Estimates for ideal, clean interfaces

surrogate r²SCAN+rVV10 run on NaInSe2(10-14) (R-3m)/AlInAs2(112) (P-4m2) [zincblende (110)] interface finished: work of interfacial separation = 0.6 J/m^2
surrogate r²SCAN+rVV10 run on Be(10-10) (P63/mmc)/LaSe(100) (Fm-3m) interface finished: work of interfacial separation = 1.6 J/m^2